These calculated values have been blurred a little, so none is exact

crystal; space group; system; theory; remark; result
diamond cubic Si; Fd-3m; Si_i defect and Sb substituting for Si side by side; approximate HSE06; -; binding energy of the pair in charge state +3 -0.88 eV
monoclinic HfO2; -; nearest-neighbour pair of the Al-on-Hf substitution and the F interstitial; approximate HSE06; "Al_Hf–F_i can rearrange into a lower defect; F_i can rearrange into a lower defect"; fixed-charge binding energy (q = -2) -0.18 eV
4H-SiC; P63mc; nearest-neighbor pair of beryllium replacing a silicon atom and aluminum in place of one silicon atom; approximate HSE06; -; binding energy (positive if they attract) (between neutral defects) 0.45 eV
β-Ga2O3; -; Zn at a site normally held by Ga and the Ga_i defect side by side; approximate HSE06; -; binding energy (attraction positive) for Zn_Ga(-1) + Ga_i(+3) → Zn_Ga–Ga_i(+2) 2.32 eV
Hf0.5Zr0.5O2 in hafnia's polar orthorhombic form, with Hf and Zr in alternate (001) planes; -; nearest-neighbor pair of interstitial H and Sc substituting for Hf; approximate HSE06; -; binding energy (positive if they attract) (Fermi level at mid-gap) 0.06 eV